Q: What does ML-r²SCAN+rVV10 give for AgHf2Se4 (silver hafnium selenide) (P2/c, monoclinic)?
A: The bare intraband plasma frequency ħω_p is 2.77 eV.

Task: estimate the ML-DFT (r2SCAN) result for ThZrTi3Si4 (Pmc21).
Answer: imaginary part of the dielectric constant due to interband transitions at 3 eV 14.0

Task: estimate the ML-r²SCAN+rVV10 and r²SCAN result for Pd2SeS3 (P-6m2, hexagonal).
Answer: C44 6.8 GPa

Q: What does ML-DFT (r2SCAN) give for intermetallic Ca2AgSn (Fm-3m, cubic)?
A: The C11 is 62 GPa.

Q: What does ML-DFT (r2SCAN) give for Rb3Mo4O12 (rubidium molybdenum oxide) (Im-3m, cubic)?
A: The volumetric mass density is 5.77 g/cm³.

Task: estimate the ML-DFT (r2SCAN) result for a neutral calcium vacancy (V_Ca) in Ca2C (calcium carbide) (Fm-3m, cubic) (Ca-rich).
Answer: change in net magnetisation 0.30 μB

Q: What does ML-r²SCAN+rVV10 give for the (001) surface of Cs3GaP2 (cesium gallium phosphide) (P21/c, monoclinic)?
A: The predicted E_gap at the surface is 1.16 eV.

Task: estimate the ML-r²SCAN and HSE06 result for Sc6IrO12 (scandium iridium oxide) (R-3, rhombohedral).
Answer: max. polar LO freq. 761 cm^-1

Q: What does ML-DFT (r2SCAN) give for intermetallic Ru3Ca2Al (Cmc21, orthorhombic)?
A: The Young's modulus is 95 GPa.

Q: What does ML-DFT (r2SCAN) give for CsMg4Sb3 (cesium magnesium antimonide) (P4/mmm, tetragonal)?
A: The atomisation energy per atom is 2.54 eV atom⁻¹.

Task: estimate the ML-DFT (r2SCAN) result for Hf3Zr2Sc5Cu5Rh5 (Pmmm, orthorhombic).
Answer: C66 52.0 GPa

Q: What does ML-DFT (r2SCAN) give for Li7MgSi8O7N9 (P1, triclinic)?
A: The vibrational free energy at 200 K is 94.2 meV/atom.

Q: What does ML-DFT (r2SCAN) give for YFeGe3 (yttrium iron germanide) (I4mm, tetragonal)?
A: The imaginary part of the dielectric constant due to interband transitions at 1.5 eV is 31.1.

Task: estimate the ML-DFT (r2SCAN) result for Y2Zn15Cu6Ni2Hg3 (P4/mmm, tetragonal).
Answer: bare intraband plasma frequency ħω_p 5.24 eV

Task: estimate the ML-r²SCAN+rVV10 shifted to the HSE06 gap result for K4GaCl3 (potassium gallium chloride) (Cmmm, orthorhombic).
Answer: direct absorption onset at α = 1 μm⁻¹ 2.52 eV

Q: What does ML-DFT (r2SCAN) give for ZnCrTeO6 (P-31c, trigonal)?
A: The mean-field critical temperature is 84 K.